Rough figures, taken from calculations and perturbed at random

According to approximate HSE06, the Zn_Al-V_N complex in wurtzite AlN (space group P63mc) has an energy lowering upon pairing, Zn_Al(-1) + v_N(+2) → Zn_Al–v_N(+1) of 1.67 eV. At the approximate HSE06 level, the Ca_Zr-V_O pair in monoclinic ZrO2 shows a defect-pair binding energy for Ca_Zr(-2) + v_O(0) → Ca_Zr–v_O(-2) of 0.29 eV. At the approximate HSE06 level, Mg on Al's site next to a vacancy of Al in θ-Al2O3 (remark: Mg_Al–v_Al(+2) can rearrange into a lower defect; the host may rearrange around Mg_Al–v_Al(+2); the host may rearrange around Mg_Al–v_Al(+1); Mg_Al–v_Al can rearrange into a lower defect) shows a transition level for +2/+1 relative to the VBM of 0.33 eV. At the approximate HSE06 level, C on Si's site next to P on Si's site in α-quartz SiO2 shows an energy gain upon C_Si(0) + P_Si(+1) → C_Si–P_Si(+1) of 0.62 eV.